Properties predicted by machine learning for materials that may not exist (not simulated directly)

cubic InSb (110)/cubic VH2 (110) interface by ML-r²SCAN+rVV10 (remark: this method failed a lab check) -> interface separation energy 1.25 J m⁻²
trigonal Pr2O3 (0001)/fcc Ni (110) interface by ML-r²SCAN+rVV10 (remark: this method failed a lab check) -> interface separation energy 1.94 J m⁻²
cubic TiPtSn (100)/tetragonal Ba4As2O (001) interface by ML-r²SCAN+rVV10 (remark: this method failed a lab check) -> interface separation energy 1.29 J m⁻²
tetragonal K2MgH4 (001)/rhombohedral Th3N4 (0001) interface by ML-r²SCAN+rVV10 (remark: this method failed a lab check) -> interface separation energy 0.45 J m⁻²